# Output of a DFT surrogate for materials that may not exist

[ML-r2SCAN] Tl₃Ir/a-HfO₂ interface (remark: a learned potential made the glass): W_sep (unrelaxed) = 0.4 J m⁻²
[an ML model of the study of adsorption in HSE06+D4 (starting from r2SCAN+rVV10's structures)] Cu₂GeSe₂S (100) in Cmc2₁: HSE06-D4 E_ad of H = 0.7 eV
[ML-r2SCAN] Cu2Zn2PbS2Cl2 in I-4m2, (100) surface: surface energy per unit area = 0.3 J m⁻²
[ML-r2SCAN+rVV10] Cs₃Bi₂Br₆Cl₃ (0001) in P-3m1: valence band maximum below the vacuum level = 6.5 eV
[ML-HSE06+SOC] In₀.₃₁₂₅Al₀.₅₆₂₅Ga₀.₁₂₅Sb–InP heterointerface grown on In₀.₇₅Al₀.₂₅As(001) (remark: this method failed a lab check): conduction-band offset (InP minus In₀.₃₁₂₅Al₀.₅₆₂₅Ga₀.₁₂₅Sb) = -0.7 eV
[ML-r2SCAN] Cs₂Zn₃SiP₄ in C222: electron band mass = 0.3 m_0
[ML-r2SCAN+rVV10] 1L-MoSe₂ supported on NiTe₂: W_ad (unrelaxed) = 0.3 J m⁻²
[an ML model of a dielectric-dependent hybrid+SOC] SrHf₀.₂₅Ge₀.₇₅O₃–NaTa₀.₅Sb₀.₅O₃ heterointerface grown on SrTiO₃(001) (remark: this method failed a lab check): conduction-band offset (NaTa₀.₅Sb₀.₅O₃ minus SrHf₀.₂₅Ge₀.₇₅O₃) = 0.1 eV